# Learned estimates of DFT results for possibly hypothetical materials

| crystal | space group | method | ε(0) |
|---|---|---|---|
| Zn2GeO4 | Pmn21, No. 31 | ML-r2SCAN meta-GGA | 8 |
| Tl8TeC2O10 | Pc, No. 7 | ML-r2SCAN meta-GGA | 19 |
| ScSbS4 | Pbcn, No. 60 | ML-r²SCAN+U and HSE06 | 20 |
| MoZnRb6O10 | Cmcm, No. 63 | ML-r2SCAN meta-GGA | 8 |